Estimates for ideal, clean interfaces

formula, theory, remark, work of separation [J/m²]
Pnma ZrPtGe(101) on Fm-3m TbAs(100), surrogate r²SCAN+rVV10, -, 1.84
interface between lanthanum (111) and palladium silicide (0001), surrogate r²SCAN+rVV10, "this method has passed no lab check, and failed one on pairs that react", 3.05